These calculated values have been blurred a little, so none is exact.

Based on approximate r²SCAN, the segregation energy (from the interior of In0.5Al0.5As) for zinc incorporated on aluminum, gallium or indium sites at the interface between In0.5Al0.5As and the In0.5Ga0.5As(001) substrate (1.44×10¹⁴ per cm²) is estimated at -0.12 eV.
When Cu Σ5(310) GB (form II) + C_i (site 2) is treated with approximate r²SCAN (VASP, on a learned potential's structure, cutoff ev: 450, mesh ang: 32), the segregation energy per defect is -0.35 eV.
Note on the Ge/Si(001) heterojunction with Tl on an interfacial Ge or Si site (1.69×10¹⁴ per cm²): partition energy (inside Ge less inside Si) with approximate r²SCAN is -0.60 eV.
Approximate r²SCAN with HSE06 band edges predicts the hole barrier for crystalline WAlN2 on a-HfO2, with 7 O/nm² at the interface (remark: a learned potential made the glass; doubtful) to be 3.4 eV.
For He migration by the interstitial mechanism in NiSi (Pnma, orthorhombic), the upper bound on the migration barrier (within the (1 0 0) plane) at the approximate r²SCAN level of theory is 1.6 eV.
Note that the approximate HSE06 binding energy (positive if they attract) (between neutral defects) for a Ga_Mg-Li_Mg pair in MgO is 6.3 eV.
At the approximate r²SCAN level, the lowest energy found relative to the nearest pair (charge -1, 4.52 Å apart) for a Ca_Hf-F_O pair in baddeleyite-type HfO2 is about 0.81 eV.
Turning to B on C's site next to B on C's site in C (Fd-3m), the approximate HSE06 binding energy (positive if they attract) (between neutral defects) amounts to 1.76 eV.
With approximate HSE06, the migration barrier (within the (0 0 1) plane) for migration of the Mn interstitial in hexagonal BN (#194, hexagonal, charge state +2, unpaired electrons: 5) is about 0.48 eV.
Approximate r²SCAN predicts the lowest energy found relative to the nearest pair (charge +2, 3.61 Å apart) for P on C's site next to P on Si's site in 4H-SiC (P63mc) to be -0.10 eV.
For a Be_C-S_C pair in diamond (C), the binding energy (positive if they attract) (between neutral defects) expected from approximate HSE06 is 8.54 eV.
At the approximate HSE06 level, the energy relative to the main interface site (as an interstitial, in the interior of Ge) for Na_i at the Ge/Si(111) heterointerface (1.95×10¹⁴ per cm²) is 0.07 eV.
For S on O's site next to S on O's site in monoclinic HfO2 (P21/c) (remark: S_O–S_O(+6) may not be converged; the host may rearrange around S_O–S_O(+6); a level of S_O–S_O may be missing), approximate HSE06 gives the metastable transition level below conduction band (+7/+6) as 5.53 eV.
